Within ML-r2SCAN meta-GGA, orthorhombic Zn2In2LaCa2Si4 (Immm, #71) is found to have a resistivity times mean free path along worst axis of 40.6 ×10⁻¹⁶ Ω m².
Within ML-r2SCAN meta-GGA, tetragonal ZnVZr2 (P4/mmm, #123) is found to have a resistivity times mean free path along worst axis of 42.3 ×10⁻¹⁶ Ω m².
Within ML-r2SCAN meta-GGA, tetragonal PdNiGa2Zn2MnHf (P4/mmm, #123) is found to have a resistivity times mean free path along worst axis of 22.3 ×10⁻¹⁶ Ω m².
Ag2Te (P4212) was studied in ML-r2SCAN+rVV10, where its resistivity times mean free path along worst axis equals 766 ×10⁻¹⁶ Ω m².
Ba3Ag4 (I4/mmm) was studied in ML-r2SCAN meta-GGA, where its resistivity times mean free path along worst axis equals 33.1 ×10⁻¹⁶ Ω m².
Within ML-r2SCAN meta-GGA, orthorhombic N3Mo13 (Amm2, #38) is found to have a resistivity times mean free path along worst axis of 14.1 ×10⁻¹⁶ Ω m².
orthorhombic CuRhLaSr (Amm2, #38) was studied in ML-r2SCAN meta-GGA, where its resistivity times mean free path along worst axis equals 24.9 ×10⁻¹⁶ Ω m².
Within ML-r2SCAN meta-GGA, orthorhombic ZnScCa2 (Imm2, #44) is found to have a resistivity times mean free path along worst axis of 34.6 ×10⁻¹⁶ Ω m².
Within ML-r2SCAN meta-GGA, tetragonal SnThSe (I4/mmm, #139) is found to have a resistivity times mean free path along worst axis of 188 ×10⁻¹⁶ Ω m².
Within ML-r2SCAN meta-GGA, Ca8P2Pt (Cm) is found to have a resistivity times mean free path along worst axis of 94 ×10⁻¹⁶ Ω m².
Within ML-r2SCAN meta-GGA, rhombohedral NbY3Ge8 (R3m, #160) is found to have a resistivity times mean free path along worst axis of 41.6 ×10⁻¹⁶ Ω m².
monoclinic La3O8Ni3 (C2/m, #12) was studied in ML-r2SCAN meta-GGA, where its resistivity times mean free path along worst axis equals 297 ×10⁻¹⁶ Ω m².
Zn6PN2 (R-3) was studied in ML-r2SCAN+rVV10, where its resistivity times mean free path along worst axis equals 56 ×10⁻¹⁶ Ω m².
orthorhombic Al2PdHf (Pmmn, #59) was studied in ML-r2SCAN meta-GGA, where its resistivity times mean free path along worst axis equals 35.1 ×10⁻¹⁶ Ω m².
monoclinic Fe2Nb4C3P3 (C2/c, #15) was studied in ML-r2SCAN meta-GGA, where its resistivity times mean free path along worst axis equals 43.2 ×10⁻¹⁶ Ω m².
Within ML-r2SCAN meta-GGA, V6MnRh (Amm2) is found to have a resistivity times mean free path along worst axis of 14.3 ×10⁻¹⁶ Ω m².
Within ML-r2SCAN meta-GGA, orthorhombic V7Al45Mn3Mg3Ca9 (Cmcm, #63) is found to have a resistivity times mean free path along worst axis of 78 ×10⁻¹⁶ Ω m².
Mg4Pd5Bi4 (R3m) was studied in ML-r2SCAN meta-GGA, where its resistivity times mean free path along worst axis equals 21.3 ×10⁻¹⁶ Ω m².
hexagonal Pt3Y7 (P6_3mc, #186) was studied in ML-r2SCAN meta-GGA, where its resistivity times mean free path along worst axis equals 48.6 ×10⁻¹⁶ Ω m².
tetragonal Au2Cu2Fe (P4_2mc, #105) was studied in ML-r2SCAN meta-GGA, where its resistivity times mean free path along worst axis equals 14.5 ×10⁻¹⁶ Ω m².
tetragonal Ge7BIrRu7N8 (P4/mmm, #123) was studied in ML-r2SCAN meta-GGA, where its resistivity times mean free path along worst axis equals 59 ×10⁻¹⁶ Ω m².
In2CS (R-3m) was studied in ML-r2SCAN meta-GGA, where its resistivity times mean free path along worst axis equals 160 ×10⁻¹⁶ Ω m².
monoclinic Pt7Au2Ni4 (C2/m, #12) was studied in ML-r2SCAN meta-GGA, where its resistivity times mean free path along worst axis equals 15.9 ×10⁻¹⁶ Ω m².
Within ML-r2SCAN+rVV10, Y4NiBiSe2 (P2/m) is found to have a resistivity times mean free path along worst axis of 39.4 ×10⁻¹⁶ Ω m².
orthorhombic Ga3Rh2NiFe2 (Amm2, #38) was studied in ML-r2SCAN meta-GGA, where its resistivity times mean free path along worst axis equals 19.2 ×10⁻¹⁶ Ω m².
Within ML-r2SCAN+rVV10, tetragonal CuBaTe2 (I4/mcm, #140) is found to have a resistivity times mean free path along worst axis of 88 ×10⁻¹⁶ Ω m².
Within ML-r2SCAN meta-GGA, orthorhombic Ga4Cu2LaCa (Amm2, #38) is found to have a resistivity times mean free path along worst axis of 24.0 ×10⁻¹⁶ Ω m².
Within ML-r2SCAN meta-GGA, tetragonal PtPd5La8 (I-4, #82) is found to have a resistivity times mean free path along worst axis of 34.0 ×10⁻¹⁶ Ω m².
tetragonal ordered CaMg0.2Zn0.8 (P4/mmm, #123) was studied in ML-r2SCAN meta-GGA, where its resistivity times mean free path along worst axis equals 13.7 ×10⁻¹⁶ Ω m².
Within ML-r2SCAN meta-GGA, tetragonal FePt2TiBa (I-4m2, #119) is found to have a resistivity times mean free path along worst axis of 44.8 ×10⁻¹⁶ Ω m².
Within ML-r2SCAN+rVV10, orthorhombic ScHgSe (Cmme, #67) is found to have a resistivity times mean free path along worst axis of 108 ×10⁻¹⁶ Ω m².
Within ML-r2SCAN+rVV10, rhombohedral Er8GeSe4S3 (R-3m, #166) is found to have a resistivity times mean free path along worst axis of 25.9 ×10⁻¹⁶ Ω m².